Rough figures, taken from calculations and perturbed at random

According to approximate HSE06, boron replacing carbon adjacent to arsenic replacing silicon in 4H-SiC has a pairing energy (> 0 is attractive) for As_Si[+1] + B_C[-1] -> (As_Si-B_C)[0] of 1.14 eV.